# Predictions of a model fitted to DFT for materials that may not exist (not calculations)

rhombohedral Na3Sc3TeSe8 (space group R-3m, No. 166), at 300 K by ML-r2SCAN+rVV10 => thermal-conductivity-weighted median phonon lifetime 7.8 ps
Ba3Pd4Au4 (space group I-43m) by ML-DFT (r2SCAN) => density of states at the Fermi level with spin-orbit coupling 0.122 per eV per atom
Nd10In2S25 (space group C2) by ML-r2SCAN+rVV10 => vib. free energy (1000 K) -365 meV/atom
tetragonal Sr4MnCu4Ge2O15 (space group P-421m, No. 113) by ML-r2SCAN+U => Debye temperature from the mean lattice vibrational frequency 633 K